According to ML-r2SCAN+rVV10, amorphous Ga46In12Te20Se22 (at.%) (remark: a learned potential made the glass) has a density of 5.42 g/cm^3.
At the ML-r2SCAN+rVV10 level, amorphous (HfO2)0.733(K2O)0.242(SiO2)0.025 (remark: a learned potential made the glass) shows a density of 6.80 g/cm^3.
At the ML-r2SCAN+rVV10 level, amorphous Sb32S68 (remark: a learned potential made the glass) shows a density of 3.73 g/cm^3.
According to ML-r2SCAN+rVV10, amorphous W4Te96 (at.%) (remark: a learned potential made the glass) has a density of 5.79 g/cm^3.
According to ML-r2SCAN+rVV10, amorphous Al0.71Si0.29O1.366N0.186 (remark: a learned potential made the glass) has a density of 2.96 g/cm^3.
According to ML-r2SCAN+rVV10, amorphous Ge7Se57Te36 (remark: a learned potential made the glass) has a density of 4.88 g/cm^3.
At the ML-r2SCAN+rVV10 level, amorphous (B2O3)0.693(HfO2)0.246(Y2O3)0.044(Ta2O5)0.018 (remark: a learned potential made the glass) shows a density of 3.48 g/cm^3.
At the ML-r2SCAN+rVV10 level, amorphous (Ta2O5)0.408(TiO2)0.437(SiO2)0.155 (remark: a learned potential made the glass) shows a density of 6.05 g/cm^3.
At the ML-r2SCAN+rVV10 level, amorphous Ge5Te68S27 (at.%) (remark: a learned potential made the glass) shows a density of 4.96 g/cm^3.
According to ML-r2SCAN+rVV10, amorphous (HfO2)0.684(MgO)0.296(Al2O3)0.02 (remark: a learned potential made the glass) has a density of 7.97 g/cm^3.
At the ML-r2SCAN+rVV10 level, amorphous Ta81Si19 oxide (remark: a learned potential made the glass) shows a density of 6.49 g/cm^3.
At the ML-r2SCAN+rVV10 level, amorphous Ge24Si25Se51 (at.%) (remark: a learned potential made the glass) shows a density of 3.90 g/cm^3.